Machine-learning estimates, not calculations

Q: What does surrogate r2SCAN+rVV10 give for W2C (101) [Pbcn]/K2PtCl6 (111) [Fm-3m] (remark: this method failed a lab check: work of separation)?
A: The work of separation is 1.78 J/m².

Q: What does surrogate r2SCAN+rVV10 give for cubic CoSi$_2$(110)/cubic LiBr(100) (remark: this method failed a lab check: work of separation)?
A: The work of separation is 0.33 J/m².

Q: What does surrogate r2SCAN+rVV10 give for cubic Ti$_2$C(111)/hexagonal Lu(0001)?
A: The work of separation is 3.85 J/m².

Task: estimate the surrogate r2SCAN+rVV10 result for cubic LaH$_2$(110)/hexagonal Al$_5$C$_3$N(0001) (remark: this method failed a lab check: work of separation).
Answer: work of separation 1.04 J/m²

Q: What does surrogate r2SCAN+rVV10 give for trigonal CaMg$_2$Bi$_2$(0001)/orthorhombic Mg$_2$PN$_3$(100)?
A: The work of separation is 0.89 J/m².

Task: estimate the surrogate r2SCAN+rVV10 result for a Pd(001)/MoB(112) stack (remark: this method has passed no lab check, and failed one on pairs that react).
Answer: work of separation 4.12 J/m²

Task: estimate the surrogate r2SCAN+rVV10 result for tetragonal BaNb$_4$O$_6$(100)/hexagonal LiPd(10$\bar{1}$1).
Answer: work of separation 2.39 J/m²

Q: What does surrogate r2SCAN+rVV10 give for rhombohedral PdCoO$_2$(01$\bar{1}$2)/orthorhombic RuGa$_2$(010) (remark: this method failed a lab check: work of separation)?
A: The work of separation is 1.98 J/m².

Q: What does surrogate r2SCAN+rVV10 give for tetragonal CuBS$_2$(110)/tetragonal AgGaSe$_2$(110)?
A: The work of separation is 0.35 J/m².

Task: estimate the surrogate r2SCAN+rVV10 result for hexagonal NbGe$_2$(10$\bar{1}$0)/cubic Cu$_{15}$Si$_4$(110).
Answer: work of separation 3.11 J/m²

Task: estimate the surrogate r2SCAN+rVV10 result for Fd-3m LaRu2(111) on F-43m CdTe(100) (remark: this method failed a lab check: work of separation).
Answer: work of separation 1.93 J/m²

Q: What does surrogate r2SCAN+rVV10 give for cubic Ir(100)/tetragonal Zr$_5$Te$_4$(110)?
A: The work of separation is 2.93 J/m².

Q: What does surrogate r2SCAN+rVV10 give for P-3m1 MgCl2(0001) on C2/c Ta2O5(100)?
A: The work of separation is 0.24 J/m².

Q: What does surrogate r2SCAN+rVV10 give for cubic Pt(111)/orthorhombic AlGaN$_2$(110) [wurtzite (10-10)] (remark: this method failed a lab check: work of separation)?
A: The work of separation is 2.49 J/m².

Task: estimate the surrogate r2SCAN+rVV10 result for R-3m YOF(01-12) on P-3m1 La2O3(0001).
Answer: work of separation 1.96 J/m²

Task: estimate the surrogate r2SCAN+rVV10 result for cubic LaBi(100)/rhombohedral CuAlO$_2$(11$\bar{2}$0) (remark: this method failed a lab check: work of separation).
Answer: work of separation 1.33 J/m²